ML-r2SCAN+rVV10 predicts that C5F4Cl2Cu3N3 (space group P21/m) has an electron effective mass of 4 m_e.

ML-DFT-r2SCAN gives lanthanum thorium selenide (La2ThSe5) (space group Pnma) an electron effective mass of 0.8 m_e.

ML-r2SCAN+rVV10 predicts that HfTl6Sn4Cl12F12 (space group C2/m) has an electron effective mass of 1.0 m_e.

ML-DFT-r2SCAN gives Zr2Ir2BiSb (space group Pm) an electron effective mass of 0.24 m_e.

ML-DFT-r2SCAN predicts that BaOsTeO6 (space group P312) has an electron effective mass of 7 m_e.

ML-DFT-r2SCAN gives Li2K2B10O17 (space group C2/c) an electron effective mass of 0.7 m_e.

ML-r2SCAN+rVV10 gives cesium silver phosphide (Cs3Ag3P2) (space group R-3m) an electron effective mass of 0.4 m_e.

ML-r2SCAN+rVV10 gives C10H6Sr2O10 (space group C2/c) an electron effective mass of 5 m_e.

ML-DFT-r2SCAN gives SrTiSiO5 (space group C2/c) an electron effective mass of 1.8 m_e.

ML-r2SCAN+rVV10 predicts that Na4Li2Mn2Sn3PbCl18 (space group P-1) has an electron effective mass of 1.8 m_e.

ML-DFT-r2SCAN gives sodium magnesium uranium nitride (Na4MgU3N8) (space group P21) an electron effective mass of 10 m_e.

ML-r2SCAN+U gives cobalt bismuth oxide (CoBi2O4) (space group P42/m) an electron effective mass of 0.7 m_e.

ML-r2SCAN+rVV10 gives potassium cadmium yttrium bromide (KCdYBr6) (space group P-31c) an electron effective mass of 0.8 m_e.

ML-r2SCAN, without spin-orbit coupling, over all directions predicts that magnesium beryllium oxide (MgBeO2) (space group I41/amd) has an electron effective mass of 0.5 m_e.

ML-DFT-r2SCAN predicts that strontium titanium niobium oxide (Sr3TiNb4O15) (space group C2) has an electron effective mass of 1.6 m_e.

ML-r2SCAN+U gives radium strontium iron oxide (RaSr4FeO6) (space group P-6) an electron effective mass of 0.8 m_e.